Estimated by a model fitted to DFT

Within estimated r²SCAN+rVV10, cubic Ta(100) on top of orthorhombic NaMgF3(101) (remark: this method failed a lab check: work of separation) is found to have a work of separation of 0.87 J/m².
Fm-3m LaTe(100) on Fm-3m ScSb(100) was studied in estimated r²SCAN+rVV10, where its work of separation equals 0.9 J/m².
the layered boron nitride-structured BN(0001)/CoAl(110) interface was studied in estimated r²SCAN+rVV10 (remark: this method failed its lab check), where its work of separation equals 0.23 J/m².
cubic Pd3Sn(111) on top of tetragonal TiAl(110) was studied in estimated r²SCAN+rVV10, where its work of separation equals 3.23 J/m².
Within estimated r²SCAN+rVV10, monoclinic Ta6S(10-1) on top of cubic YIr2(110) is found to have a work of separation of 4.71 J/m².
cubic Na(110) on top of cubic ZnGa2O4(110) was studied in estimated r²SCAN+rVV10 (remark: this method failed a lab check: work of separation), where its work of separation equals 1.61 J/m².
Within estimated r²SCAN+rVV10, Pnma BaI2(001) on R3m InSe(0001) is found to have a work of separation of 0.2 J/m².
Within estimated r²SCAN+rVV10, cubic Nb(110) on top of orthorhombic Te2SO7(110) (remark: this method failed a lab check: work of separation) is found to have a work of separation of 2.84 J/m².
cubic Rb2S(110) on top of orthorhombic GdAlO3(001) was studied in estimated r²SCAN+rVV10, where its work of separation equals 0.76 J/m².
Within estimated r²SCAN+rVV10, tetragonal Mo5Ge3(101) on top of tetragonal TiAl3(112) is found to have a work of separation of 3.42 J/m².
I4/mcm V5Si3(101) on Pm-3m ZrRu(100) was studied in estimated r²SCAN+rVV10, where its work of separation equals 4.88 J/m².
Within estimated r²SCAN+rVV10, hexagonal Zr3Al3C5(0001) on top of cubic Cs(111) is found to have a work of separation of 0.75 J/m².